Crystal & Space group & Case & Functional & Remark & ε(0/-) − E_v [eV] \\
\hline
SnGa2CdAs4 & I-42m, #121 & C substitutional on As (CAs) & ML-r2SCAN with HSE06 band edges & further charges may be stable & 0.00 \\
AlCdCuTe3 & Cm, #8 & Tc substitutional on Cd (TcCd) & ML-HSE06 & further charges may be stable & 1.12 \\